# Surrogate-model predictions for materials that may not exist (not calculations)

Calculations on P-4m2 AlInP2(100) [zincblende (110)] on a Cmc21 K2Se3(010) substrate with ML-r²SCAN+rVV10 (remark: this method failed a lab check) yield a separation work of 0.66 J m⁻².
With ML-r²SCAN+rVV10, we obtain for Cd/Ge site exchange in CdAg2Ge2Te4As2Se4 (P63mc) (charge: 0) an antisite pair formation energy (nearby sites) of 0.15 eV.
With ML-r²SCAN, we obtain for a ZrOSe(0 0 1) slab (P4/nmm) (from the bulk band edges) a valence band maximum below the vacuum level of 6.33 eV.
With ML-r²SCAN+rVV10 with HSE06 band edges, we obtain for the CoSi2(110)–GaSe monolayer interface (remark: this method failed a lab check) a φBn of 0.96 eV.